A fitted model's guesses (not simulated directly).

| Crystal | Symmetry | Case | Theory | Remark | Result |
|---|---|---|---|---|---|
| AgMg(110)–rock salt-type KBr(001) interface | - | - | ML-r2SCAN+rVV10 | this method failed a lab check | work of interfacial separation per unit area 0.30 J m-2 |
| Ac1 Cu3 Ni4 O13 Sc6 | P-6, No. 174 | - | ML-r2SCAN+U | - | estimated energy band gap 1.38 eV |
| Au1 Ge2 Pt3 Zn2 | Cm, No. 8 | - | ML-r2SCAN | - | ω_p 5.20 eV |
| N1 Ti2 | P42/mnm, No. 136 | - | ML-r2SCAN | - | bulk resistivity at room temperature 23.0 μΩ-cm |
| Y2C deposited on ZnS(001) | - | - | ML-r2SCAN with HSE06 band edges | this method failed a lab check | barrier height Φ_Bn 0.69 eV |
| ordered B3Ga0.125Sc0.875N4 | P1, No. 1 | (102) surface | ML-r2SCAN | - | γ_surf 1.73 J m-2 |
| Ta(110)–BN(0001) (layered boron nitride type) interface | - | - | ML-r2SCAN+rVV10 | this method failed a lab check | work of interfacial separation per unit area 0.43 J m-2 |
| Ni2 Rh1 Zr5 | I4/mcm, No. 140 | (001) surface | ML-r2SCAN | - | vacuum work function 3.80 eV |
| Fe1 Ni2 O2 | C2, No. 5 | - | ML-r2SCAN | - | modulus of rigidity 51 GPa |
| C7H6N4S4 | P-1, No. 2 | - | ML-r2SCAN+rVV10 | - | hole effective mass m_p* 5.2 m_e |
| Zn(0001)–rock salt-type BaO(001) interface | - | - | ML-r2SCAN+rVV10 | this method failed a lab check | work of interfacial separation per unit area 0.82 J m-2 |
| B7 Gd3 Mn1 | P1, No. 1 | (001) surface | ML-r2SCAN | - | γ_surf 1.59 J m-2 |
| YInO3/Ba0.5Pb0.5Hf0.25Ti0.75O3 on NaTaO3(001) | - | - | an ML model of a dielectric-dependent hybrid + SOC | this method failed a lab check | conduction band offset of Ba0.5Pb0.5Hf0.25Ti0.75O3 with respect to YInO3 -1.82 eV |
| glassy IGTO (In:Ga:Sn = 58:28:14) | - | - | ML-r2SCAN+rVV10 | a learned potential made the glass | formation energy relative to the pure elements -1.83 eV atom⁻¹ |
| antifluorite K2Te | - | substitutional F impurity at the Te site (F_Te), in the growth that favours it most | ML-r2SCAN+rVV10 with HSE06 band edges | further charges may be stable | defect formation energy with E_F halfway between the VBM and CBM 0.69 eV |
| W | Pm-3n | dilute La solute | ML-r2SCAN | - | heat of solution with respect to the pure elemental solute 5.23 eV |
| Mg1 P1 Sb1 Sn1 | Cc, No. 9 | (010) surface | ML-r2SCAN | - | valence band maximum below the vacuum level 5.20 eV |
| glassy Si27.9Al11.4O36.4N24.3 | - | - | ML-HSE06 | a learned potential made the glass | estimated band gap E_g including band-tail states 4.57 eV |
| Mn1 O9 V3 | Cc, No. 9 | - | ML-r2SCAN+U and HSE06 | - | static k value 10.0 |
| Al3 As5 Ba3 | R-3c, No. 167 | Al self-interstitial (Al_i) | ML-HSE06 | further charges may be stable | (0/1−) charge transition level above the VBM 1.60 eV |
| ordered Rb0.25Na0.75CaP | P1, No. 1 | - | ML-r2SCAN+rVV10 | - | effective mass of electrons 0.37 m_e |
| amorphous Al82Si14Co4 oxynitride with 23% N | - | - | ML-r2SCAN+rVV10 | a learned potential made the glass | formation energy relative to the pure elements -2.67 eV atom⁻¹ |
| Re4RuC3 | P-6m2 | (11-20) surface | ML-r2SCAN | - | vacuum work function 4.83 eV |
| Ru3Mn on amorphous SiO2 | - | - | ML-r2SCAN | a learned potential made the glass | work of separation with slabs frozen at the interface geometry 0.94 J m-2 |